These calculated values have been blurred a little, so none is exact.

Going by approximate PBE0, the (0/-) level relative to the valence band maximum for B on Al's site next to a vacancy of N in wurtzite AlN (P63mc) (remark: B_Al–v_N can rearrange into a lower defect) should be 4.9 eV.
Modelling the Be-vacancy pair (Be_Ga–V_In) in CuAu-type In0.5Ga0.5As (compositionally ordered alloy) (remark: Be_Ga–v_In(0) can rearrange into a lower defect; the host may rearrange around Be_Ga–v_In(0); Be_Ga–v_In can rearrange into a lower defect) with approximate DFT-r2SCAN, one finds that the (0/2-) level relative to the valence band maximum is 0.00 eV.
We consider N on O's site next to Sc on Mg's site in MgO (Fm-3m), for which the approximate DFT-HSE06 (2+/+) level relative to the valence band maximum is about 0.5 eV.
For the (-/2-) level relative to the valence band maximum for the Hf-Si pair (Hf_Si–Si_N) in beta-Si3N4, the approximate DFT-r2SCAN value is 4.5 eV.
Approximate DFT-r2SCAN predicts the (+/0) level relative to the valence band maximum for Mg on In's site next to Mg on In's site in bixbyite In2O3 (Ia-3) (remark: the host may rearrange around Mg_In–Mg_In(+1)) to be 0.1 eV.
The (2+/+) level relative to the valence band maximum obtained with approximate PBE0 for the C-La pair (C_Al–La_Al) in alpha-Al2O3 is 1.52 eV.
